Machine-learning estimates, not calculations

crystal & theory & remark & ideal work of separation [J m-2] \\
\hline
SrWO$_{4}$(001) (I4$_{1}$/a) on a K$_{2}$MgH$_{4}$(001) (I4/mmm) substrate & surrogate r2SCAN+rVV10 & - & 0.47 \\
HfC(100) (Fm$\bar{3}$m) on a TiAl$_{3}$(112) (I4/mmm) substrate & surrogate r2SCAN+rVV10 & - & 2.38 \\
NbRh$_{3}$(110) (Pm$\bar{3}$m) on a TmAu(110) (Pm$\bar{3}$m) substrate & surrogate r2SCAN+rVV10 & - & 3.81 \\
Au(100) (Fm$\bar{3}$m) on a Zr$_{2}$Si(001) (I4/mcm) substrate & surrogate r2SCAN+rVV10 & - & 4.21 \\
P-43n Ag3PO4(100) on Fd-3m Si(100) & surrogate r2SCAN+rVV10 & - & 2.6 \\
Cmc21 Si2N2O(110) on I-42d AgInS2(101) & surrogate r2SCAN+rVV10 & - & 0.76 \\
NaInS$_{2}$(10$\bar{1}$4) (R$\bar{3}$m) on a Rb$_{2}$S$_{3}$(110) (Cmc2$_{1}$) substrate & surrogate r2SCAN+rVV10 & - & 0.33 \\
Pm-3m SrMg(100) on Pm-3m ScAl3(110) & surrogate r2SCAN+rVV10 & - & 1.81 \\
Pd(100) (Fm$\bar{3}$m) on a CuBS$_{2}$(110) (I$\bar{4}$2d) substrate & surrogate r2SCAN+rVV10 & this method failed a lab check: work of separation & 1.73 \\
Bi$_{2}$TeO$_{6}$(010) (Cmce) on an YScO$_{3}$(100) (Pnma) substrate & surrogate r2SCAN+rVV10 & - & 1.93 \\
P63/mmc Ti2InN(10-10) on Fm-3m Cu(100) & surrogate r2SCAN+rVV10 & - & 1.89 \\
ErAs(100) (Fm$\bar{3}$m) on an AlGaAs$_{2}$(100) (P$\bar{4}$m2) [zincblende (110)] substrate & surrogate r2SCAN+rVV10 & this method failed a lab check: work of separation & 0.84 \\
ScAuSn(110) (F$\bar{4}$3m) on a Ga$_{2}$O$_{3}$(100) (C2/m) substrate & surrogate r2SCAN+rVV10 & - & 0.87 \\
F-43m LuNiSb(110) on R-3m KNdS2(10-14) & surrogate r2SCAN+rVV10 & - & 0.86 \\
BaMg$_{2}$Bi$_{2}$(0001) (P$\bar{3}$m1) on a ZnPtF$_{6}$(12$\bar{3}$2) (R$\bar{3}$) substrate & surrogate r2SCAN+rVV10 & - & 2.57 \\
NbB$_{2}$(10$\bar{1}$1) (P6/mmm) on a MgCO$_{3}$(10$\bar{1}$4) (R$\bar{3}$c) substrate & surrogate r2SCAN+rVV10 & this method failed a lab check: work of separation & 0.49 \\